Learned estimates of DFT results for known or invented materials.

ML-DFT (r2SCAN) run on amorphous Hf38Mg35Sc27 oxide (remark: a learned potential made the glass) finished: static dielectric constant = 17.1
ML-DFT (r2SCAN) run on amorphous Hf61Fe29Ta7Al3 oxide (remark: a learned potential made the glass) finished: static dielectric constant = 18.3
ML-DFT (r2SCAN) run on amorphous Si46Ge21Sn33 (remark: a learned potential made the glass) finished: static dielectric constant = 21.7
ML-DFT (r2SCAN) run on amorphous Si65Al22B13 oxide (remark: a learned potential made the glass) finished: static dielectric constant = 4.28
ML-DFT (r2SCAN) run on amorphous 75.4Nb2O5·24.6GeO2 (remark: a learned potential made the glass) finished: static dielectric constant = 20.1
ML-DFT (r2SCAN) run on a-Si7Te32Se61 (remark: a learned potential made the glass) finished: static dielectric constant = 16.5
ML-DFT (r2SCAN) run on amorphous Ge oxynitride with 6% N (remark: a learned potential made the glass) finished: static dielectric constant = 6.21
ML-DFT (r2SCAN) run on amorphous Zr21Te38S41 (remark: a learned potential made the glass) finished: static dielectric constant = 22.4
ML-DFT (r2SCAN) run on amorphous Zn25Te60Se15 (remark: a learned potential made the glass) finished: static dielectric constant = 23.7
ML-DFT (r2SCAN) run on amorphous Sn80W8In6B6 oxide (remark: a learned potential made the glass) finished: static dielectric constant = 14.4
ML-DFT (r2SCAN) run on amorphous Zn65Ga25W10 oxide (remark: a learned potential made the glass) finished: static dielectric constant = 13.3
ML-DFT (r2SCAN) run on a-Si72B9N19 (mass density 2.233 g cm⁻³) (remark: a learned potential made the glass) finished: static dielectric constant = 15.6
ML-DFT (r2SCAN) run on amorphous 83.3SiO2·12.5TiO2·4.2Na2O (remark: a learned potential made the glass) finished: static dielectric constant = 4.97
ML-DFT (r2SCAN) run on amorphous Si62Ga38 oxide (remark: a learned potential made the glass) finished: static dielectric constant = 5.64
ML-DFT (r2SCAN) run on amorphous 60.9HfO2·14.9Al2O3·24.1TiO2 (remark: a learned potential made the glass) finished: static dielectric constant = 18.1
ML-DFT (r2SCAN) run on amorphous 30.7Ta2O5·44.4HfO2·24.8SiO2 (remark: a learned potential made the glass) finished: static dielectric constant = 13.9
ML-DFT (r2SCAN) run on amorphous 40ZrO2·38.8HfO2·14.5Nb2O5·6.7Al2O3 (remark: a learned potential made the glass) finished: static dielectric constant = 20.3
ML-DFT (r2SCAN) run on a-Si0.73Al0.11Ca0.1B0.06O1.146N0.446 (remark: a learned potential made the glass) finished: static dielectric constant = 6.38
ML-DFT (r2SCAN) run on amorphous Sb6Se82S12 (remark: a learned potential made the glass) finished: static dielectric constant = 9.2
ML-DFT (r2SCAN) run on amorphous 34.3Ga2O3·57.1SnO2·8.6In2O3 (remark: a learned potential made the glass) finished: static dielectric constant = 13.6
ML-DFT (r2SCAN) run on amorphous 52Ga2O3·48In2O3 (remark: a learned potential made the glass) finished: static dielectric constant = 13.8
ML-DFT (r2SCAN) run on amorphous 47.9HfO2·19.8La2O3·32.3WO3 (remark: a learned potential made the glass) finished: static dielectric constant = 18.0
ML-DFT (r2SCAN) run on a-Ge36Sb24Te11S29 (remark: a learned potential made the glass) finished: static dielectric constant = 25.8
ML-DFT (r2SCAN) run on amorphous 89SnO2·6SiO2·5WO3 (remark: a learned potential made the glass) finished: static dielectric constant = 14.2